{"formula": "tetragonal Be2SnGeAs4", "sg": "I-4", "case": "C substitutional on As (C(As))", "xc": "ML-r2SCAN with HSE06 band edges", "remark": "further charges may be stable", "(0/−1) charge transition level above the VBM [eV]": 0.02}
{"formula": "orthorhombic La2NiTe6", "sg": "Amm2", "xc": "ML-r2SCAN+rVV10, quasi-harmonic to first order", "r2SCAN-calculated average linear thermal expansivity at T = 300 K [×10⁻⁶ K⁻¹]": 13.6}
{"formula": "(001)-oriented tetragonal TiSbH surface", "sg": "P4/nmm", "xc": "ML-DFT (r2SCAN)", "work function Φ [eV]": 4.60}
{"formula": "orthorhombic La7Sb2Te2", "sg": "Imm2", "xc": "ML-r2SCAN+rVV10", "heat of formation [eV atom⁻¹]": -1.22}
{"formula": "rhombohedral Y4Mg2Zn", "sg": "R-3m", "xc": "ML-DFT (r2SCAN)", "Drude plasma frequency [eV]": 2.33}
{"formula": "ThFe4P12", "sg": "Im-3", "xc": "ML-DFT (r2SCAN)", "electron band mass [mₑ]": 2.21}
{"formula": "CuAu (101) on a CuAl2-type Ni2B (101) substrate", "xc": "ML-r2SCAN+rVV10", "remark": "this method failed a lab check", "interface separation energy [J/m²]": 3.23}
{"formula": "tetragonal In (110)/orthorhombic NiSi (011), coincidence cell 4", "xc": "ML-r2SCAN+rVV10", "remark": "this method failed a lab check", "work of separation per unit area [J/m²]": 1.85}